Machine-learning estimates (not first-principles results):

When Ba$_2$SnSe$_3$F$_2$ (001) (No. 62) is calculated with ML-r²SCAN, the height of occupied surface states above the valence-band maximum (VBM) is 0.185 eV.